Estimated by a model fitted to DFT

Q: What does ML-predicted r2SCAN+rVV10 give for HfTe$_2$ (0001) on an YSe (100) substrate?
A: The interface separation energy is 0.7 J m-2.

Task: estimate the ML-predicted r2SCAN+rVV10 result for LaMg$_3$ (100) on a Pd$_2$Si (10-10) substrate.
Answer: interface separation energy 3 J m-2

Task: estimate the ML-predicted r2SCAN+rVV10 result for TlErS$_2$ (0001) on a La$_3$TaO$_7$ (110) substrate.
Answer: interface separation energy 0.6 J m-2

Q: What does ML-predicted r2SCAN+rVV10 give for LaOF (100) on a PbF$_2$ (110) substrate?
A: The interface separation energy is 1.5 J m-2.

Task: estimate the ML-predicted r2SCAN+rVV10 result for Pd$_4$S (001) on an IrF$_3$ (10-14) substrate (remark: this method failed a lab check: work of separation).
Answer: interface separation energy 2.2 J m-2

Q: What does ML-predicted r2SCAN+rVV10 give for Ti$_2$GaC (0001) on a Ti$_2$O$_3$ (0001) substrate?
A: The interface separation energy is 3.4 J m-2.

Q: What does ML-predicted r2SCAN+rVV10 give for Fm-3m Al(100) on Pm-3m SrZrO3(100) (remark: this method failed a lab check: work of separation)?
A: The interface separation energy is 1.4 J m-2.

Q: What does ML-predicted r2SCAN+rVV10 give for Ni$_3$Si (111) on an YGa$_2$ (0001) substrate?
A: The interface separation energy is 3.3 J m-2.

Q: What does ML-predicted r2SCAN+rVV10 give for Fm-3m Li2Se(110) on R-3m KErS2(10-14)?
A: The interface separation energy is 0.6 J m-2.

Q: What does ML-predicted r2SCAN+rVV10 give for NbTe$_2$ (20-1) on a ZnV$_2$O$_6$ (201) substrate (remark: this method failed a lab check: work of separation)?
A: The interface separation energy is 0.3 J m-2.

Task: estimate the ML-predicted r2SCAN+rVV10 result for TiSe$_2$ (0001) on a CoSi (100) substrate.
Answer: interface separation energy 1.1 J m-2

Task: estimate the ML-predicted r2SCAN+rVV10 result for bcc W (110) on a HoN (100) substrate (remark: this method failed a lab check: work of separation).
Answer: interface separation energy 2.6 J m-2

Task: estimate the ML-predicted r2SCAN+rVV10 result for RbLuSe$_2$ (10-14) on a SrAgP (10-10) substrate.
Answer: interface separation energy 0.6 J m-2

Task: estimate the ML-predicted r2SCAN+rVV10 result for Nb (110) on a Pd$_7$Se$_4$ (110) substrate.
Answer: interface separation energy 3.8 J m-2

Task: estimate the ML-predicted r2SCAN+rVV10 result for PrB$_6$ (111) on a Zr$_2$InN (0001) substrate.
Answer: interface separation energy 3.6 J m-2

Task: estimate the ML-predicted r2SCAN+rVV10 result for ZrSi$_2$ (010) on a MgSc$_2$S$_4$ (100) substrate (remark: this method failed a lab check: work of separation).
Answer: interface separation energy 1.4 J m-2

Task: estimate the ML-predicted r2SCAN+rVV10 result for Li$_2$CeN$_2$ (0001) on a hexagonal MoTe$_2$ (0001) substrate.
Answer: interface separation energy 0.5 J m-2

Q: What does ML-predicted r2SCAN+rVV10 give for the Tl (0001)–B-terminated ReB$_2$ (0001) interface (remark: this method has passed no lab check, and failed one on pairs that react)?
A: The work of interfacial separation per unit area is 1 J m-2.

Q: What does ML-predicted r2SCAN+rVV10 give for AuZn (110) on a Hf$_2$Si (001) substrate?
A: The interface separation energy is 3.8 J m-2.

Q: What does ML-predicted r2SCAN+rVV10 give for P63/mmc Sr(0001) on R-3m Cs2O(0001) (remark: this method failed a lab check: work of separation)?
A: The interface separation energy is 0.2 J m-2.

Task: estimate the ML-predicted r2SCAN+rVV10 result for Cu(001) on Ta2O5(111) (B-type pentoxide structure) (remark: this method failed a lab check: a work of adhesion's change between two substrates).
Answer: work of interfacial separation per unit area 1 J m-2

Q: What does ML-predicted r2SCAN+rVV10 give for Pnma NdScO3(001) on R-3m CaCN2(11-20)?
A: The interface separation energy is 1.4 J m-2.

Task: estimate the ML-predicted r2SCAN+rVV10 result for NiSi (001) on a HoMg (110) substrate.
Answer: interface separation energy 3.2 J m-2

Task: estimate the ML-predicted r2SCAN+rVV10 result for the Ba (110)–InTaO$_4$ (−111) interface (remark: this method failed a lab check: a work of adhesion's change between two substrates).
Answer: work of interfacial separation per unit area 2.4 J m-2